# Output of a DFT surrogate for materials that may not exist (not first-principles results)

TbZn3 [Pnma] by ML-r²SCAN -> free-carrier plasma frequency 3.62 eV
1L BiOI on a Mg(0001) electrode by ML-r2SCAN+rVV10 -> unrelaxed interfacial cleavage energy 0.25 J/m²
Sr2Zr7O16 [R-3], yttrium-on-strontium substitution (YSr), in the growth that favours it most by ML-r2SCAN with HSE06 band edges (remark: further charges may be stable) -> defect formation enthalpy with the Fermi energy at midgap -1.67 eV
In(101) on an Al-terminated Ta2AlC(0001) (211 MAX structure) substrate by ML-r2SCAN+rVV10 (remark: this method failed a lab check) -> work of separation 1.84 J/m²
Tm3Zn7SnRh3 [P312] by ML-r²SCAN -> free-carrier plasma frequency 3.54 eV
MgSnO3 [R3c], interstitial H by ML-r2SCAN with HSE06 band edges (remark: further charges may be stable) -> transition level ε(+/0) measured from the VBM 4.08 eV
a-Ge33Se32Ga35 by ML-r²SCAN (remark: a learned potential made the glass) -> εs 17.1
film of PrCd(110) [Pm-3m] on La2Si2O7(011) [P21/c] by ML-r2SCAN+rVV10 with HSE06 band edges (remark: this method failed a lab check; 4f levels left out) -> Schottky barrier to the conduction band 2.09 eV
KInBiSb2P [Pnma] by ML-r²SCAN -> CBM effective mass 0.212 m_e
Fe2HfAl [P4/mmm], (102) surface by an ML model of the study of adsorption in HSE06+D4 (starting from r2SCAN's structures) -> energy of adsorption of chlorine from D4-corrected HSE06 -2.42 eV
Cs2RbTlI4 [P2/m] by ML-r2SCAN+rVV10 -> CBM effective mass 0.57 m_e
Ac2La3Y5Ge5Se5 [Aea2] by ML-HSE -> estimated band gap 0.00 eV
BaGa(BO3)F2 [P63/m], sulfur-on-fluorine substitution (SF) by ML-r2SCAN with HSE06 band edges (remark: further charges may be stable) -> transition level ε(+/0) measured from the VBM 2.38 eV
LuBiSO5 [P21] by ML-r2SCAN+rVV10 -> estimated band gap 3.03 eV
V2ReH [Pbcm] by ML-r²SCAN -> shear modulus 124 GPa
SiO2–crystalline Zr3TiN4 interface by ML-r²SCAN (remark: a learned potential made the glass; this method failed a lab check) -> effective work function of the metal on the dielectric 3.20 eV